AgMg(110) on a β-YF3-structured yttrium fluoride (001) substrate by ML-r2SCAN+rVV10 (remark: this method failed a lab check) → separation work 0.86 J/m²